# Approximate values from a learned model for materials that may not exist (not simulated directly)

According to ML-r²SCAN+U, Ba4La4Y3Mn11O33 (space group P3m1) has a transport spin polarization of 100 %.
At the ML-DFT-r2SCAN level, Cr2Co2IrPt3 intermetallic (space group I-4m2) shows a transport spin polarization of 8 %.
At the ML-DFT-r2SCAN level, NiCrRuPd intermetallic (space group Pmmm) shows a transport spin polarization of 22 %.
According to ML-DFT-r2SCAN, Ni2ZrMn intermetallic (space group Cmmm) has a transport spin polarization of 12 %.
According to ML-r²SCAN+U, silver nickel iron oxide (AgNiFeO4) (space group Imma) has a transport spin polarization of 95 %.
According to ML-DFT-r2SCAN, UAsSe (space group P4/nmm) has a transport spin polarization of -74 %.
At the ML-DFT-r2SCAN level, CrCo9Al2 intermetallic (space group P4/mmm) shows a transport spin polarization of 20 %.
At the ML-DFT-r2SCAN level, Mn2Pt5In intermetallic (space group Pbam) shows a transport spin polarization of 49 %.
According to ML-DFT-r2SCAN, CrMo5Co2 intermetallic (space group I4/mmm) has a transport spin polarization of -9 %.
At the ML-DFT-r2SCAN level, Li2Al2Ga8CoAg (space group Pnnm) shows a transport spin polarization of 13 %.
At the ML-DFT-r2SCAN level, V5OF4 (space group I4/m) shows a transport spin polarization of 2 %.
According to ML-DFT-r2SCAN, NiGa2 (space group Fm-3m) has a transport spin polarization of 18 %.
At the ML-DFT-r2SCAN level, ScCo3 intermetallic (space group R-3m) shows a transport spin polarization of 49 %.
At the ML-DFT-r2SCAN level, Cr6Co3IrRh2 intermetallic (space group Amm2) shows a transport spin polarization of 5 %.
According to ML-r²SCAN+rVV10, Ba2CuRe intermetallic (space group R3m) has a transport spin polarization of -1 %.
At the ML-DFT-r2SCAN level, NbRu6Ga5 intermetallic (space group Cmmm) shows a transport spin polarization of -4 %.